Throughout this document, values are a machine-learned model's estimates of what the named functional would produce, not calculations or measurements. Some random noise has been added.

Q: What is the surrogate HSE06 binding energy (energy released when two neutral defects form a neutral pair) for Cu at a site normally held by W as a nearest neighbour of an adsorbed Hf atom in monolayer WSe2? A: 5.05 eV.
The pair binding energy (energy of the isolated neutral defects minus that of the neutral pair) that surrogate HSE06 assigns to a complex of W occupying one Ti site and Zn substituting for Ti at nearest-neighbour separation in rutile TiO2 is 1.63 eV.
If you need the pair binding energy (neutral charge states, negative if unbound) for Hf at an interstitial site immediately neighbouring the Pt interstitial in HfZrO4, surrogate HSE06 gives 1.5 eV.
For the first-neighbour pair formed by one C atom in place of a host O atom and one Hf atom in an interstitial position in In2O3, the surrogate HSE06 binding energy (energy released when two neutral defects form a neutral pair) is about 3.1 eV.
At the surrogate HSE06 level, the neutral-pair binding energy (positive when the pair is more stable than its separate neutral parts) for one Zn atom in place of a host Sc atom and the B interstitial on neighbouring sites in bixbyite Sc2O3 is about 5.1 eV.
The surrogate HSE06 result for the pair binding strength (energy by which the neutral pair lies below its separate neutral constituents) of the Mo-on-Al substitution adjacent to the Ge-on-Al substitution in θ-Al2O3 is about 0.41 eV.
What does surrogate HSE06 give for the defect binding energy (pair and separate parts all uncharged, positive means bound) of a single Ta adatom in the first coordination shell of an added Hf atom on top of the layer in monolayer WS2? about 2.26 eV.
Surrogate HSE06 association energy (energy released on pairing, with all species neutral) for a complex of one Zr atom in an interstitial position and a single B interstitial at nearest-neighbour separation in hexagonal La2O3: about 1.4 eV.
The surrogate HSE06 data give the pair binding strength (energy by which the neutral pair lies below its separate neutral constituents) for TiO2 (I41/amd) containing the Na_i defect and interstitial Pd as nearest neighbours as 1.01 eV.
The entry for N substituting for O and Cd substituting for La in adjacent positions in the rhombohedral LaAlO3 lattice (remark: all defects neutral) records the surrogate HSE06 pairwise binding energy as 0.7 eV.
For one Pt atom in an interstitial position as a nearest neighbour of Fe occupying one Zn site in ZnO (P63mc), the surrogate HSE06 pair dissociation energy (energy needed to split the neutral pair into isolated neutral defects) is 1.3 eV.
When the first-neighbour pair formed by Nb at an interstitial site and the Nb_i defect in CeO2 (Fm-3m) is treated with surrogate HSE06, the neutral complex binding energy is 0.7 eV.
We report the surrogate HSE06 binding energy (energy released when two neutral defects form a neutral pair) for SiO2 (P3221) containing one N atom in an interstitial position and a single Te atom replacing O as nearest neighbours as 0.9 eV.
In the surrogate HSE06 description of a defect pair in WSe2 (P63/mmc) with an interstitial Zn atom next to the In-on-W substitution, the binding energy (neutral pair relative to its separate neutral parts, positive if bound) is about 1.4 eV.
